Machine-learning estimates, not calculations

formula; case; theory; result
InP; Ni in interstitial configuration with charge 0, zinc-blende; ML-r2SCAN; migration barrier 0.76 eV
ZrO2; Ge on Zr moving with a neighbouring V_Zr in charge state -4, tetragonal; estimated r2SCAN; migration energy 2.67 eV